Estimates, from a fitted model

For each compound: ML-estimated band gap [eV]; ML-estimated hardness [GPa]; ML-estimated Debye temperature [kelvin]; ML-estimated melting point [kelvins]
Al2SnSe, 1.51, 3.34, 296, 998
Cs2SnI3Br0.1Cl2.9 (Fm-3m), 1.91, 0.69, 111, 711
MgZnNBr, 3.63, 3.29, 315, 1364
La4FeBi2S9Se, 0.96, 2.48, 240, 1492
Rb0.85K0.15CdB3O6, 3.88, 4.99, 340, 1176
Al0.16In0.84CuSe2, 1.18, 2.35, 227, 1234
In2Se2.6S0.4, 1.64, 1.77, 184, 1159
Tb7Ca2Sb3Se2O18, 3.00, 6.8, 357, 1752